Estimated by a model fitted to DFT

Task: estimate the ML-predicted HSE06 result for substitutional Sc on the Al sublattice paired with an extra, interstitial Cl atom in α-Al2O3.
Answer: binding energy (attraction positive) for Sc_Al(-2) + Cl_i(-1) → Sc_Al–Cl_i(-3) 0.58 eV